Estimates for ideal, clean interfaces

ML-r2SCAN+rVV10 gives Pm-3m LaCd(110) on P63/mcm Hf5Ge3(10-10) an ideal work of separation of 2.69 J/m².
ML-r2SCAN+rVV10 gives Pd$_{4}$S (110) on top of IrGe (001) an ideal work of separation of 3.45 J/m².
ML-r2SCAN+rVV10 gives VIr$_{3}$ (100) on top of HfH$_{2}$ (101) an ideal work of separation of 4.39 J/m².
ML-r2SCAN+rVV10 gives Ta$_{5}$B$_{6}$ (111) on top of SrNiF$_{6}$ (11-20) (remark: this method failed a lab check: work of separation) an ideal work of separation of 3.44 J/m².
ML-r2SCAN+rVV10 gives Ta$_{2}$GaC (0001) on top of ThN (100) an ideal work of separation of 2.62 J/m².
ML-r2SCAN+rVV10 predicts that P42/nmc ZrO2(100) on P-3m1 Ge2As2Te5(0001) has an ideal work of separation of 0.48 J/m².
ML-r2SCAN+rVV10 predicts that YGe (010) on top of HfH$_{2}$ (101) has an ideal work of separation of 2.17 J/m².
ML-r2SCAN+rVV10 gives P3121 IrGe4(0001) on P63/mmc Zr2InN(0001) an ideal work of separation of 3.85 J/m².
ML-r2SCAN+rVV10 predicts that NiSb$_{2}$ (010) on top of ZrW$_{2}$ (110) has an ideal work of separation of 3.65 J/m².
ML-r2SCAN+rVV10 gives Pa-3 PdSb2(100) on R-3m NaScO2(10-14) (remark: this method failed a lab check: work of separation) an ideal work of separation of 0.43 J/m².
ML-r2SCAN+rVV10 gives Cu$_{3}$Au (111) on top of K$_{2}$O (111) (remark: this method failed a lab check: work of separation) an ideal work of separation of 0.62 J/m².
ML-r2SCAN+rVV10 gives CaSO$_{4}$ (010) on top of Ba$_{2}$NF (01-12) an ideal work of separation of 0.29 J/m².